# Neural-network predictions for real and hypothetical materials (not simulated directly)

MgCdZn2Te4 (I-4) by ML-r2SCAN+rVV10 -> enthalpy of formation -0.64 eV per atom
ZrNbTe2 (P4/nmm) by ML-r2SCAN+D4 -> enthalpy of formation -0.70 eV per atom